Properties predicted by machine learning for real and hypothetical materials (not calculations)

According to ML-r²SCAN, rhombohedral scandium vanadium nickel antimonide (ScV2Ni12Sb) (R-3m) has an estimated energy band gap of 0.00 eV.
According to ML-r²SCAN, Y3Zr6C (R-3m) has a plasma energy ħω_p of 2.06 eV.
At the ML-r²SCAN level, tetragonal Sr2VIn8 intermetallic (P4/mmm) shows an estimated energy band gap of 0.00 eV.
According to ML-r2SCAN+rVV10, TiN(001) on W-ended W2B(001) (CuAl2 structure) (remark: this method failed a lab check) has an ideal work of separation of 3.18 J m⁻².
At the ML-r2SCAN+rVV10 level, Cr(110) on YAlO3(001) (orthorhombic perovskite structure) (remark: this method failed a lab check) shows an ideal work of separation of 2.18 J m⁻².
At the ML-r2SCAN+rVV10 with HSE06 band edges level, Hf3Ge2 (110) on top of NaErS2 (10-14) (remark: this method failed a lab check; 4f levels left out) shows an electron Schottky barrier of 0.37 eV.
At the ML-r2SCAN+rVV10 with HSE06 band edges level, ML PbI2/Ti3C2Cl2 (remark: this method failed a lab check) shows an electron Schottky barrier of 0.38 eV.
At the ML-r2SCAN with hybrid band edges level, Al0.9Tm0.1O1.5 on ML WSe2 (remark: a learned potential made the glass; this method failed a lab check; 4f levels left out) shows an electron injection barrier of 1.47 eV.
According to ML-r²SCAN, amorphous Co52B42C6 (remark: a learned potential made the glass) has a density of 7.36 g/cc.
According to ML-r²SCAN, triclinic lithium tin oxide (Li6Sn2O7) (P-1) (remark: without LO-TO splitting) has a highest-frequency Γ mode without LO–TO splitting of 715 1/cm.
At the ML-r2SCAN+rVV10 with HSE06 band edges level, MgPd (110) on top of AlGaN2 (010) [wurtzite (10-10)] (remark: this method failed a lab check) shows an electron Schottky barrier of 2.26 eV.
According to ML-r2SCAN+U, trigonal Rb2Ba4Mn5TeO18 (P-3m1) has a ΔEf of -2.24 eV/atom.
At the ML-r2SCAN+rVV10 level, monoclinic Na4Li3MgSbTe3 (C2/m) shows an estimated energy band gap of 2.06 eV.
At the ML-r2SCAN with HSE06 band edges level, a substitutional oxygen impurity at the fluorine site in rhombohedral gallium aluminum fluoride (GaAlF6) (R-3) (remark: further charges may be stable) shows a (+1/0) defect level above the top of the valence band of 1.96 eV.
According to ML-r2SCAN+rVV10, amorphous Al65W35 oxide (remark: a learned potential made the glass) has a density of 4.65 g/cc.
At the ML-HSE level, triclinic thallium gadolinium sulfide (TlGd5S8) (P-1) shows an estimated energy band gap of 2.71 eV.
According to ML-HSE, antisite calcium on the indium sublattice in trigonal calcium indium selenide (Ca2In2Se5) (P-3m1) (remark: further charges may be stable) has a (0/−1) defect level above the top of the valence band of 0.24 eV.
At the ML-r2SCAN+rVV10 level, monolayer PdS2 on Ag(100) shows an energy per unit area to separate the interface into unrelaxed slabs of 0.80 J m⁻².
At the ML-r2SCANh level, BeSe (Cmc21) (remark: without LO-TO splitting) shows a highest-frequency Γ mode without LO–TO splitting of 579 1/cm.
According to ML-HSE06 with spin–orbit coupling, the junction between In0.5Al0.125Ga0.375P and In0.1875Ga0.8125As0.75P0.25 on In0.75Ga0.25P(001) (remark: this method failed a lab check) has a band offset CBM(second layer) − CBM(first layer) of -0.35 eV.
According to ML-r²SCAN, Sb3Y on a HfSiO4 substrate (remark: a learned potential made the glass) has a work per unit area to separate the interface without relaxation of 0.88 J m⁻².
At the ML-HSE06 with spin–orbit coupling level, the junction between In0.25Al0.125Ga0.625As and InxAl1−xP (x = 0.625) on InAs(001) (remark: this method failed a lab check) shows a band offset CBM(second layer) − CBM(first layer) of 0.62 eV.
At the ML-DD-RSH-CAM level, a missing oxygen atom in orthorhombic lanthanum zinc oxide (La2Zn2O5) (Pnma) (remark: further charges may be stable) shows a (+1/0) defect level above the top of the valence band of 3.46 eV.
According to ML-r²SCAN, a (111)-oriented surface of tetragonal iron cobalt aluminum germanide (Fe2Co4AlGe) (P4/mmm) has an E_surf of 2.60 J m⁻².